Rough figures, taken from calculations and perturbed at random.

What does approximate r²SCAN with HSE06 band edges give for the hole barrier height of the Ti2AlC/Ga2AsP(110) metal-semiconductor junction (remark: this method failed a lab check: a barrier's change between two contacts on one III–V crystal; this method failed a lab check: a barrier's change between two nitrides or other such compounds on Si or Ge)? about 0.9 eV.
For the Tm/BAs(001) metal-semiconductor junction (remark: this method failed a lab check: a barrier's change between two contacts on one III–V crystal; this method failed a lab check: a barrier's change between two nitrides or other such compounds on Si or Ge; 4f levels left out), the hole barrier height at the approximate r²SCAN with HSE06 band edges level of theory is 0.81 eV.
Density functional theory with approximate r²SCAN with HSE06 band edges puts the hole barrier height for the Sc3In/N-terminated diamond(110) metal-semiconductor junction (remark: this method failed its lab check) at 3.08 eV.
Next is the Cr2AlC(0001)/Ba4Sb2O(101) contact (remark: this method failed a lab check: a barrier's change between two metals on one substrate), where approximate r²SCAN+rVV10 with HSE06 band edges puts the hole barrier height at about 0.62 eV.
Our approximate r²SCAN+rVV10 with HSE06 band edges estimate of the hole barrier height for the NbIr3(111)/MgB9N(0001) contact (remark: this method failed a lab check: a barrier's change between two metals on one substrate) is 1.0 eV.
